# Surrogate-model predictions for materials that may not exist (not calculations)

ML-r²SCAN run on tetragonal CaPd2SiBi in I4mm finished: interband ε2 at 3 eV = 9
ML-r²SCAN run on tetragonal K2BaSr3V12Pt6 in I-4m2 finished: interband ε2 at 3 eV = 12
ML-r²SCAN run on hexagonal Ti5GeSb3 in P63/mcm finished: interband ε2 at 3 eV = 13
ML-r²SCAN run on LaCuAlGe2 in I-4m2 finished: interband ε2 at 3 eV = 17
ML-r²SCAN run on ZrIrSi in P21/m finished: interband ε2 at 3 eV = 17
ML-r²SCAN run on orthorhombic Sr2MgPd4Ga3 in Cmme finished: interband ε2 at 3 eV = 5.5
ML-r²SCAN run on YZnSb2Pd6Rh8 in P-4 finished: interband ε2 at 3 eV = 14
ML-r²SCAN run on rhombohedral Zr4P3Te in R-3m finished: interband ε2 at 3 eV = 11
ML-r²SCAN run on LaSc2Al3 in P4/mmm finished: interband ε2 at 3 eV = 13
ML-r²SCAN run on hexagonal V2RhC in P63/mmc finished: interband ε2 at 3 eV = 17
ML-r²SCAN run on orthorhombic LiSr2InGe2 in Pnma finished: interband ε2 at 3 eV = 17
ML-r²SCAN run on LaSiGe in P-6m2 finished: interband ε2 at 3 eV = 12
ML-r²SCAN run on cubic Ba2Te3As2O3 in P-43m finished: interband ε2 at 3 eV = 3.0
ML-r²SCAN run on tetragonal Mo2Rh9Zn in P4/mmm finished: interband ε2 at 3 eV = 25
ML-r²SCAN run on orthorhombic Nb4Rh5Ga in Pmmm finished: interband ε2 at 3 eV = 21
ML-r²SCAN run on orthorhombic Ti3Zr7 in Immm finished: interband ε2 at 3 eV = 16
ML-r²SCAN run on orthorhombic VPd2Ga5 in Immm finished: interband ε2 at 3 eV = 19
ML-r²SCAN run on orthorhombic Sr2Y5Zn4 in Fmmm finished: interband ε2 at 3 eV = 8
ML-r²SCAN run on orthorhombic Ti3As2Al3 in Pmmm finished: interband ε2 at 3 eV = 15
ML-r²SCAN run on tetragonal CaAuAl4 in P4/mmm finished: interband ε2 at 3 eV = 20
ML-r²SCAN run on orthorhombic LaRu4Si in Cmmm finished: interband ε2 at 3 eV = 17
ML-r²SCAN run on SrY in Pmma finished: interband ε2 at 3 eV = 5.9
ML-r²SCAN run on hexagonal Mn3Ni3Te4PbS3 in P63/m finished: interband ε2 at 3 eV = 11
ML-r²SCAN run on RuPtGaB in F-43m finished: interband ε2 at 3 eV = 15
ML-r²SCAN run on tetragonal MgTa2Ga2 in P4/mbm finished: interband ε2 at 3 eV = 14
ML-r²SCAN run on orthorhombic MgIrPdGe in Pmmm finished: interband ε2 at 3 eV = 11
ML-r²SCAN run on monoclinic NiAsSe in P21/c finished: interband ε2 at 3 eV = 18
ML-r²SCAN run on monoclinic Cu2Au3Zn2 in C2/m finished: interband ε2 at 3 eV = 7.6
ML-r²SCAN run on hexagonal ZrTiBiAs in P63/mmc finished: interband ε2 at 3 eV = 17
ML-r²SCAN run on tetragonal RhAu2Bi in P4/mmm finished: interband ε2 at 3 eV = 17
ML-r²SCAN run on triclinic Zn2AuGa in P-1 finished: interband ε2 at 3 eV = 14
ML-r²SCAN run on rhombohedral CaGeP in R-3m finished: interband ε2 at 3 eV = 11